## Tl3Ge11B3Cl10O8 [No. 2]
ML-r²SCAN+rVV10 shifted to the HSE06 gap results
birefringence at long wavelengths: 0.092

## Sr6RuGa [No. 200]
ML-DFT-r2SCAN results
hydrostatic bulk modulus: 21 GPa

## Sb2S2Se [No. 160]
ML-r²SCAN+rVV10 shifted to the HSE06 gap results
birefringence at 589 nm: 1.10

## Na(110) bonded to wurtzite-structured GaN(11−20)
ML-r²SCAN+rVV10 results
spacing: 2.05 Å